{"compound": "ZrGa2 on Ge(111)", "method": "ML-r2SCAN", "interface energy [J/m²]": 0.72}
{"compound": "MoSi2 on AlN(10-10)", "method": "ML-r2SCAN", "interface energy [J/m²]": 2.83}
{"compound": "Nb4N5 on CdS(000-1)", "method": "ML-r2SCAN", "interface energy [J/m²]": 0.83}
{"compound": "Y5Si3/ZnTe (001)", "method": "ML-r2SCAN", "interface energy [J/m²]": -0.66}
{"compound": "BeCu/AlGaSb2 (001)", "method": "ML-r2SCAN", "interface energy [J/m²]": 1.19}
{"compound": "ScNi2Ga/diamond (001)", "method": "ML-r2SCAN", "interface energy [J/m²]": 3.46}
{"compound": "Ti2AlC/3C-SiC (001)", "method": "ML-r2SCAN", "interface energy [J/m²]": 0.42}
{"compound": "Zr3Ir/InAlAs2 (110)", "method": "ML-r2SCAN", "interface energy [J/m²]": -0.20}
{"compound": "PtIn2/AlGaN2 (10-10)", "method": "ML-r2SCAN", "interface energy [J/m²]": 2.09}
{"compound": "Hf2Ga3/AlGaN2 (000-1)", "method": "ML-r2SCAN", "interface energy [J/m²]": 0.43}
{"compound": "LaRh3/ZnO (10-10)", "method": "ML-r2SCAN", "interface energy [J/m²]": -1.19}
{"compound": "HfAl3/ZnO (10-10)", "method": "ML-r2SCAN", "interface energy [J/m²]": -2.36}
{"compound": "WC on GaAs(001)", "method": "ML-r2SCAN", "interface energy [J/m²]": 2.70}
{"compound": "Gd/BeTe (001)", "method": "ML-r2SCAN", "interface energy [J/m²]": -1.76}
{"compound": "Lu3Si5/InGaP2 (001)", "method": "ML-r2SCAN", "interface energy [J/m²]": -0.12}
{"compound": "Ti3Au on InAlP2(001)", "method": "ML-r2SCAN", "interface energy [J/m²]": -0.35}
{"compound": "Sm/In2AsP (110)", "method": "ML-r2SCAN", "interface energy [J/m²]": -3.62}
{"compound": "ScP/InAlAs2 (001)", "method": "ML-r2SCAN", "interface energy [J/m²]": 0.65}
{"compound": "VPd2/BeTe (001)", "method": "ML-r2SCAN", "interface energy [J/m²]": 0.72}
{"compound": "Fe3Ga/AlSb (110)", "method": "ML-r2SCAN", "interface energy [J/m²]": 2.06}
{"compound": "VSb2 on InAlAs2(001)", "method": "ML-r2SCAN", "interface energy [J/m²]": 0.79}
{"compound": "YPt3/ZnTe (110)", "method": "ML-r2SCAN", "interface energy [J/m²]": 0.37}
{"compound": "ErH2/CdSe (0001)", "method": "ML-r2SCAN", "interface energy [J/m²]": -1.14}
{"compound": "Ti3Ga/GaN (0001)", "method": "ML-r2SCAN", "interface energy [J/m²]": -1.93}